Output of a DFT surrogate for materials that may not exist (not calculations)

With ML-r2SCAN, we obtain for the (001) surface of BaHf2TiO7 in P212121 an ionization energy of 5.87 eV.
With ML-r2SCAN+rVV10, we obtain for a (114)-oriented surface of tetragonal calcium cadmium nitride (Ca2CdN2) in I4/mmm an ionization energy of 3.28 eV.
Calculations on a (010)-oriented surface of monoclinic CaLaScMoO6 in Pc with ML-r2SCAN yield an ionization energy of 3.92 eV.
Calculations on a (31-2)-oriented surface of monoclinic iron titanium oxide (Fe8Ti3O18) in C2/m with ML-r2SCAN+U yield an ionization energy of 6.53 eV.
With ML-r2SCAN, we obtain for a (110)-oriented surface of tetragonal K2HgGeS4 in I-42m an ionization energy of 3.77 eV.
Calculations on a (201)-oriented surface of monoclinic ordered K2Si4Sn0.5Ge0.5As7 in Cm with ML-r2SCAN yield an ionization energy of 4.16 eV.
With ML-r2SCAN, we obtain for the (100) surface of Na2O in Pnma an ionization energy of 2.53 eV.
With ML-r2SCAN, we obtain for the (210) surface of BOF in Pnma an ionization energy of 9.39 eV.
With ML-r2SCAN, we obtain for a (11-20)-oriented surface of rhombohedral AgClF6 in R-3 an ionization energy of 8.20 eV.
Calculations on a (100)-oriented surface of orthorhombic Y2SeS2 in Pnma with ML-r2SCAN+rVV10 yield an ionization energy of 6.02 eV.
With ML-r2SCAN, we obtain for a (100)-oriented surface of tetragonal cesium palladium tungsten telluride (CsPdWTe4) in I-4 an ionization energy of 4.65 eV.
Calculations on the (10-10) surface of Al3Se2S in P-3m1 with ML-r2SCAN+rVV10 yield an ionization energy of 5.36 eV.
Calculations on a (100)-oriented surface of triclinic lithium bismuth bromide (LiBi2Br7) in P-1 with ML-r2SCAN+rVV10 yield an ionization energy of 7.36 eV.
With ML-r2SCAN, we obtain for a (102)-oriented surface of tetragonal sodium indium phosphide (Na3InP2) in P42/nmc an ionization energy of 3.17 eV.
With ML-r2SCAN, we obtain for a (110)-oriented surface of cubic strontium platinum selenide (Sr2PtSe) in Fm-3m an ionization energy of 3.65 eV.
With ML-r2SCAN, we obtain for a (102)-oriented surface of tetragonal Ra2MnGe2O7 in P-421m an ionization energy of 3.70 eV.